Surrogate-model predictions

ML-predicted r2SCAN+rVV10 gives SrCu2O2(100) (I41/amd) deposited on ScAl3N4(010) (Cm) [wurtzite (11-20)] an interfacial work of separation of 2.32 J m-2.
ML-predicted r2SCAN+rVV10 gives Tm(10-10) (P63/mmc) deposited on Fe4N(110) (Pm-3m) an interfacial work of separation of 3.42 J m-2.
ML-predicted r2SCAN+rVV10 gives Ag(100) (Fm-3m) deposited on PdCu3(111) (Pm-3m) an interfacial work of separation of 2.62 J m-2.
ML-predicted r2SCAN+rVV10 gives Pnma Co2Si(001) on I41/amd ThSiO4(110) (remark: this method failed a lab check: work of separation) an interfacial work of separation of 1.19 J m-2.
ML-predicted r2SCAN+rVV10 predicts that P6/mmm VB2(10-11) on P4/mmm PdHg(110) has an interfacial work of separation of 2.22 J m-2.
ML-predicted r2SCAN+rVV10 predicts that Cu2SnTe3(121) (Imm2) deposited on Cr3Si(110) (Pm-3n) has an interfacial work of separation of 3.48 J m-2.
ML-predicted r2SCAN+rVV10 predicts that NbRu(101) (P4/mmm) deposited on CuInS2(110) (I-42d) (remark: this method failed a lab check: work of separation) has an interfacial work of separation of 2.6 J m-2.
ML-predicted r2SCAN+rVV10 predicts that Ga(111) (Cmce) deposited on Zr2InN(0001) (P63/mmc) has an interfacial work of separation of 3.51 J m-2.
ML-predicted r2SCAN+rVV10 gives Im-3m Nb(110) on R-3m RbSmSe2(0001) (remark: this method failed a lab check: work of separation) an interfacial work of separation of 0.32 J m-2.
ML-predicted r2SCAN+rVV10 predicts that TiSi(210) (Pnma) deposited on TbN(100) (Fm-3m) (remark: this method failed a lab check: work of separation) has an interfacial work of separation of 2 J m-2.
ML-predicted r2SCAN+rVV10 predicts that HfB2(11-20) (P6/mmm) deposited on TaTe4(100) (P4/mcc) has an interfacial work of separation of 1.44 J m-2.
ML-predicted r2SCAN+rVV10 predicts that TaO2(100) (P42/mnm) deposited on TaSb2(001) (C2/m) has an interfacial work of separation of 2.11 J m-2.